Provenance: each value below was estimated by a machine-learned model emulating the named method, and none was calculated or measured. Some random noise has been added.

For reference, the ML-HSE06 defect binding energy (pair and separate parts all uncharged, positive means bound) for a complex of one H atom in an interstitial position and the Zn_Si substitutional defect at nearest-neighbour separation in SiGe is 2.72 eV.
Q: What is the ML-HSE06 pair binding strength (energy by which the neutral pair lies below its separate neutral constituents) for a pair of adjacent defects in SiGe, ordered as zinc blende (the real alloy is random) comprising a single Ru interstitial and B at a site normally held by Ge? A: 1.20 eV.
Applied to SiGe containing S on the Ge sublattice and substitutional Sb on the Si site as nearest neighbours, ML-HSE06 gives the binding energy (energy released when two neutral defects form a neutral pair) as 1.1 eV.
For reference, the ML-HSE06 defect-pair binding energy for the nearest-neighbour configuration of the Co interstitial and an interstitial Cu atom in Ge (Fd-3m) (remark: all defects neutral) is about 0.84 eV.
The ML-HSE06 functional places the binding energy (energy released when two neutral defects form a neutral pair) for the F-on-Si substitution next to one Cr atom in place of a host Ge atom in SiGe (F-43m) at 2.1 eV.
The short answer is that the ML-HSE06 pair binding energy for Fe on the Ge sublattice adjacent to an extra C atom between lattice sites in SiGe (remark: all defects neutral) is 1.5 eV.
Evaluating the pair dissociation energy (energy needed to split the neutral pair into isolated neutral defects) for a pair of adjacent defects in Ge comprising Fe at a site normally held by Ge and the Pt_i defect with ML-HSE06 gives 1.5 eV.
With exchange and correlation described by ML-HSE06, the total cluster binding energy for the Mg2AsV complex in Ge (Fd-3m) (remark: all defects neutral) is 4.1 eV.
We report the ML-HSE06 defect binding energy (pair and separate parts all uncharged, positive means bound) for Se substituting for Ge as a nearest neighbour of Al on the Ge sublattice in Ge (Fd-3m) as about 1.68 eV.
The pair binding strength (energy by which the neutral pair lies below its separate neutral constituents) for a defect pair in germanium with one Mn atom in an interstitial position next to the Mn interstitial, according to ML-HSE06, is 2.7 eV.
